## Pnma GeSe(001)/P4/nmm BaZrN$_2$(001)
ML-r2SCAN+rVV10 results
remark: this method failed a lab check
work of separation W$_{sep}$: 0.79 J/m^2